Output of a DFT surrogate for real and hypothetical materials (not first-principles results)

Compound & Space group & System & Theory & Remark & Result \\
\hline
Y0.7Si0.3O1.65/4H-SiC & - & - & ML-r2SCAN with hybrid band edges & a learned potential made the glass; this method failed a lab check & electron injection barrier 1.03 eV \\
Ta0.6Zr0.4O2.3/1L MoS2 & - & - & ML-r2SCAN with hybrid band edges & a learned potential made the glass; this method failed a lab check & electron injection barrier 1.35 eV \\
1L Bi2Te3/Tl(10-10) interface & - & - & ML-r2SCAN+rVV10 with HSE06 band edges & this method failed a lab check & barrier height Φ_Bn -0.81 eV \\
Bi2O7Si2 & C2/m, No. 12 & Ag_i & an ML model of the study of a defect (r2SCAN, against HSE06's band edges, with one trapped carrier's self-interaction removed) & further charges may be stable & E_form (mid-gap Fermi level, growth conditions favoring the defect) 1.61 eV \\
face-centered cubic palladium & - & isolated Te solute atom & ML-r2SCAN & - & impurity solution energy relative to its pure element -0.84 eV \\
Mg-ended KMgF3(001) (cubic perovskite type) with an Ag(001) overlayer & - & - & ML-r2SCAN+rVV10 & this method failed a lab check & W_sep 0.47 J/m2 \\
Nb3Ti on amorphous Al2O3 with 4.5 O/nm² between them & - & - & ML-r2SCAN & a learned potential made the glass; this method failed a lab check & metal gate effective work function 3.98 eV \\
Fe(110) on KCl(001) (rock salt structure) & - & - & ML-r2SCAN+rVV10 with HSE06 band edges & - & barrier height Φ_Bn 2.33 eV \\